Estimates, from a fitted model

For each compound: ML-estimated fundamental gap [eV]; ML-estimated energy of formation [eV/atom]; ML-estimated volume per atom [Å³/atom]; ML-estimated Debye temperature [K]
Ce₇.₂Sm₀.₈Bi₂S₁₅ | 1.39 -2.00 24.3 268
Zn₀.₉Mn₀.₁Te | 2.29 -0.57 28.2 211
Rb₃GdTa₂S₈ | 2.23 -1.54 28.1 193
Zn₀.₉Ga₀.₁O | 3.35 -1.84 12.04 431
Ca₃Si₀.₂₃Sn₀.₇₇O | 0.71 -1.75 22.3 399
SrSiAg₂Se₄ | 1.60 -0.85 24.7 183
Se₀.₃S₀.₇ | 2.29 0.00 26.1 162
RbHo(SO3)2 | 5.74 -2.28 15.96 281
Ga1.65Cu0.4S2.6 | 2.55 -0.88 20.3 325
K2Ni0.1Pd0.9Se2 | 1.38 -0.98 27.3 193
In₀.₈Ni₀.₂TaO₄ | 4.18 -2.60 11.83 439
Y₁.₉In₀.₁O₃ | 5.66 -3.85 14.71 487
Al₂(ZrN₂)₃ | 2.59 -1.68 11.51 648
LiHf2N3 | 2.24 -1.72 11.54 463
Br₂N₂SSeTe | 2.03 0.13 25.8 143
P-421m Ca2MnGe1.92Si0.08Te6O | 1.16 -0.96 28.7 178
trigonal K₂Ge(CrO₃)₂ (P-3) | 2.85 -2.21 13.33 467
Cd₇Pb₃O₁₅ | 1.99 -1.16 13.42 293
rhombohedral Fe₁.₄Co₀.₆O₃ (R-3c) | 1.77 -1.61 9.90 569
NaSb(BiS₃)₂ | 1.13 -0.47 24.5 200
Si₃Ag₁₃Ge₂P₃O₂₄ | 2.68 -1.57 13.24 281
Cs₂TiAg₂Se₄ | 2.02 -1.02 30.2 162
Cs₈Na₃Sm₃Mn₂I₂₄ | 3.04 -1.57 44.4 112
Cs2NaSc0.01Y0.99I6 | 3.79 -1.71 44.7 118